According to ML-r2SCAN, rhombohedral MgSc$_2$SnO$_6$ (space group R3, No. 146) has a static dielectric constant of 13.7.

At the ML-HSE06 level, triclinic Cs$_5$Ho$_2$Sc$_3$Se$_5$S$_5$ (space group P-1, No. 2) (remark: 4f levels left out) shows an estimated band gap of 2.65 eV.

At the ML-r2SCAN level, paired Mo-on-K and K-on-Mo antisites in tetragonal KSmMo$_2$O$_8$ (space group I-4, No. 82) (charge: 0) shows an energy to exchange two nearby atoms of 6.08 eV.

According to ML-r2SCAN, V3C2H (space group R-3m) has a resistivity at 300 K of 20.9 μΩ cm.

At the ML-r2SCAN level, monoclinic KHgMo$_2$O$_7$ (space group P2/c, No. 13) shows an electron effective mass of 4.6 m_e.

According to ML-r2SCAN, monoclinic Cs$_3$Na$_3$Mg$_4$H$_{14}$ (space group C2/c, No. 15) has an electron effective mass of 0.59 m_e.

At the ML-r2SCAN level, hexagonal InFe$_3$IrPd$_2$Pt (space group P-62m, No. 189) shows an estimated band gap of 0.00 eV.

At the ML-r2SCAN+rVV10 level, amorphous Ge57In10Se25Te8 (remark: a learned potential made the glass) shows a formation energy of -0.05 eV/atom.

At the ML-DD-RSH-CAM level, the point defect $\mathrm{Mg_{Zn}}$ in hexagonal GdZn$_3$As$_3$ (space group P6$_3$/mmc, No. 194) (remark: further charges may be stable) shows a transition level above valence band (0/-1) of 0.86 eV.

According to ML-r2SCAN, orthorhombic Mg$_3$BeB$_5$ (space group Cmcm, No. 63) has a resistivity at 300 K of 9.7 μΩ cm.

According to ML-HSE06, the point defect $\mathrm{N_{O}}$ in cubic zinc gallate (ZnGa$_2$O$_4$) (space group Fd-3m, No. 227) (remark: further charges may be stable) has a transition level above valence band (0/-1) of 2.04 eV.

At the ML-r2SCAN on a learned potential's paths level, migration of the oxygen vacancy in cubic Ra$_2$NbCO$_6$ (space group Pm-3m, No. 221) (path: the easiest) shows a migration barrier of 1.24 eV.

According to ML-r2SCAN, W$_{74}$Ti$_{16}$Hf$_{10}$ metallic glass (remark: a learned potential made the glass; the modulus is about 15% above a fully relaxed glass's) has a Young's modulus of 174 GPa.

At the ML-r2SCAN+rVV10 level, an isolated La solute atom in rhombohedral bismuth (Bi) (space group R-3m, No. 166) shows a heat of solution from its element of -1.31 eV.

According to ML-r2SCAN, orthorhombic Hf$_2$TaTi$_6$Si$_3$N$_{12}$ (space group F222, No. 22) (remark: without LO-TO splitting) has a highest zone-center phonon of 749 cm-1.

At the ML-r2SCAN level, paired Ca-on-Ge and Ge-on-Ca antisites in rhombohedral Ca$_4$GeO$_6$ (space group R-3c, No. 167) (charge: 0) shows an energy to exchange two nearby atoms of 3.58 eV.